Q: What does ML-r2SCAN+rVV10 give for P212121 BaSiO3(001) on P4/mmm MnIr(112) (remark: this method failed a lab check)?
A: The work of separation is 1.45 J/m².

Q: What does ML-r2SCAN+rVV10 give for P42/m PdS(110) on P63mc ZnO(11-20) (remark: this method failed a lab check)?
A: The work of separation is 0.74 J/m².

Task: estimate the ML-r2SCAN+rVV10 result for BaO(100) covered by 6H SiC(10-10) (remark: this method failed a lab check).
Answer: work of separation 1.77 J/m²

Q: What does ML-r2SCAN+rVV10 give for RuSb2(110) covered by NbAs2(001) (remark: this method failed a lab check)?
A: The work of separation is 2.05 J/m².

Q: What does ML-r2SCAN+rVV10 give for Si(100) covered by BaNbO3(100) (remark: this method failed a lab check)?
A: The work of separation is 1.93 J/m².

Task: estimate the ML-r2SCAN+rVV10 result for BP(100) covered by Na(100) (remark: this method failed a lab check).
Answer: work of separation 1.58 J/m²

Task: estimate the ML-r2SCAN+rVV10 result for SnO2(100) covered by KBr(110), coincidence cell 2 (remark: this method failed a lab check).
Answer: work of separation 0.52 J/m²

Task: estimate the ML-r2SCAN+rVV10 result for CuAu3(100) covered by YSe(100) (remark: this method failed a lab check).
Answer: work of separation 2.11 J/m²

Q: What does ML-r2SCAN+rVV10 give for BaSe3(100) covered by Pt2Si(112) (remark: this method failed a lab check)?
A: The work of separation is 1.23 J/m².

Task: estimate the ML-r2SCAN+rVV10 result for NaInSe2(10-14) covered by AlO2H(100) (remark: this method failed a lab check).
Answer: work of separation 0.41 J/m²

Task: estimate the ML-r2SCAN+rVV10 result for Ag3PS4(010) covered by ZnTe(100) (remark: this method failed a lab check).
Answer: work of separation 0.52 J/m²

Task: estimate the ML-r2SCAN+rVV10 result for Fm-3m ZrN(100) on R-3c Ni3C(10-14) (remark: this method failed a lab check).
Answer: work of separation 3.34 J/m²

Task: estimate the ML-r2SCAN+rVV10 result for SiB3(100) covered by FeRh(110), coincidence cell 4 (remark: this method failed a lab check).
Answer: work of separation 3.62 J/m²

Q: What does ML-r2SCAN+rVV10 give for InSe(0001) (P63/mmc) covered by Ru(0001) (remark: this method failed a lab check)?
A: The work of separation is 1.15 J/m².

Q: What does ML-r2SCAN+rVV10 give for Bi2Te3(0001) covered by ErSb(100) (remark: this method failed a lab check)?
A: The work of separation is 0.43 J/m².

Task: estimate the ML-r2SCAN+rVV10 result for P4/nmm Ba2OTe(001) on I-42d CuInTe2(001) (remark: this method failed a lab check).
Answer: work of separation 0.34 J/m²